Surrogate-model predictions

2H-aluminum nitride, $\mathrm{Cd_{Al}}$-$\mathrm{In_{Al}}$ pair | surrogate HSE06 | binding energy (positive if they attract) (Cd_Al(+1) + In_Al(0) → Cd_Al–In_Al(+1)) 0 eV
beta-gallium oxide in C2/m, no. 12, $\mathrm{As_{Ga}}$-$\mathrm{Se_{O}}$ pair | ML-HSE06 (remark: shallow levels aren't counted) | transition level below conduction band (+4/+2) 3.43 eV
YF3 in Pnma, Cu migration by the interstitial mechanism, orthorhombic, charge 0 | surrogate r2SCAN | migration barrier 0.88 eV
quartz (silica) in P3$_2$21, no. 154, $\mathrm{Zr_{Si}}$-$\mathrm{Si_{i}}$ pair | ML-HSE06 (remark: shallow levels aren't counted) | transition level above valence band (+2/+1) 4.05 eV